Surrogate-model predictions

| Formula | Method | Remark | Work of separation [J/m²] |
|---|---|---|---|
| Fm-3m Co2MnSi(110) on Fm-3m Mg2Ge(111) | ML-r²SCAN+rVV10 | this method failed a lab check: work of separation | 1.6 |
| P63/mmc Be(0001) on R-3m CaGa2As2(10-14) | ML-r²SCAN+rVV10 | this method failed a lab check: work of separation | 1.1 |
| LaMg2(111) covered by NiMnSb(111) | ML-r²SCAN+rVV10 | - | 2.2 |
| PrMg2(100) covered by Y2BiO2(001) | ML-r²SCAN+rVV10 | - | 2.2 |
| TeO2(100) covered by SrSi6N8(010) | ML-r²SCAN+rVV10 | - | 1.8 |
| La(001) on a MnP-structured NiSi(111) substrate | ML-r²SCAN+rVV10 | this method has passed no lab check, and failed one on pairs that react | 2.9 |
| Na(110) on a Zr-terminated aluminium diboride-structured ZrB2(0001) substrate | ML-r²SCAN+rVV10 | this method has passed no lab check, and failed one on pairs that react | 1.3 |
| Cmcm ZrSi2(010) on Im-3m Nb(110) | ML-r²SCAN+rVV10 | - | 4.7 |
| K2O(111) covered by Ti3AlC(111) | ML-r²SCAN+rVV10 | this method failed a lab check: work of separation | 0.7 |
| Hf5Si3(0001) covered by ZrRu(111) | ML-r²SCAN+rVV10 | - | 5.4 |
| NaBr(110) covered by CuInSe2(101) | ML-r²SCAN+rVV10 | - | 0.3 |
| Fddd BaAu2P4(001) on P42/nmc ZrO2(100) | ML-r²SCAN+rVV10 | - | 1 |
| SnNb2O6(100) covered by Cu3Al(001) | ML-r²SCAN+rVV10 | this method failed a lab check: work of separation | 0.7 |
| I41md NbAs(001) on Im-3m Mo(110) | ML-r²SCAN+rVV10 | - | 4.9 |
| AlSb(110) covered by LaMg2(111) | ML-r²SCAN+rVV10 | this method failed a lab check: work of separation | 1.8 |
| Zr(0001) covered by Y4C5(010) | ML-r²SCAN+rVV10 | - | 3.6 |
| Fm-3m NbN(100) on P63/mmc Ti3SiC2(0001) | ML-r²SCAN+rVV10 | - | 3.6 |
| KBrO3(11-20) covered by ThN(100) | ML-r²SCAN+rVV10 | this method failed a lab check: work of separation | 6.5 |
| Pt2Ge3(001) covered by PtSi(101) | ML-r²SCAN+rVV10 | - | 2.4 |
| Sb(0001) covered by TiSi2(021) [Cmcm] | ML-r²SCAN+rVV10 | - | 0.8 |
| BiOBr(001) covered by TiPtGe(100) | ML-r²SCAN+rVV10 | - | 0.5 |
| Ba(110) on a ζ-Fe2N-structured V2C(110) substrate | ML-r²SCAN+rVV10 | this method has passed no lab check, and failed one on pairs that react | 2 |
| Ga(010) on an α-MoB-structured MoB(110) substrate | ML-r²SCAN+rVV10 | this method has passed no lab check, and failed one on pairs that react | 2.5 |
| CoPt(001) covered by TiC(100) | ML-r²SCAN+rVV10 | - | 3.6 |